# Surrogate-model predictions for real and hypothetical materials (not first-principles results)

ML-r²SCAN run on K3Ce3NbSb2O15 (P-1) finished: electron band mass = 45 m0
ML-r²SCAN+rVV10 run on bilayer LiPH2O2 (remark: this method failed a lab check) finished: work of separation = 0.153 J m-2
ML-r²SCAN+rVV10 run on single-layer MoTe2 on a Sb(01-12) electrode finished: unrelaxed separation energy per unit area = 0.37 J m-2
ML-r²SCAN run on Mn (I-43m), dilute Cr solute finished: enthalpy of solution from the pure element = -0.16 eV
ML-HSE06 run on RbTeClF8 (P1) finished: high-frequency dielectric constant ε∞ = 2.09
ML-r²SCAN with HSE06 band edges run on PdSn3–Ga2AsP(110) interface (remark: this method failed a lab check) finished: barrier height ΦBn = 1.21 eV
ML-r²SCAN+rVV10 run on Al8SnSb4Te4 (P-4m2) finished: bulk elastic modulus = 47.9 GPa
ML-r²SCAN with HSE06 band edges run on Nb3Ge–InGaP2(001) interface (remark: this method failed a lab check) finished: barrier height ΦBn = 0.80 eV